Machine-learning estimates for possibly hypothetical materials (not first-principles results)

formula & space group & method & surface energy γ [J m-2] \\
\hline
NSF$_3$(010) surface & P2$_1$/c, no. 14 & ML-r²SCAN+rVV10 & 0.12 \\
NS$_2$AsF$_6$(10$\bar{1}$) surface & C2/m, no. 12 & ML-r²SCAN+rVV10 & 0.16 \\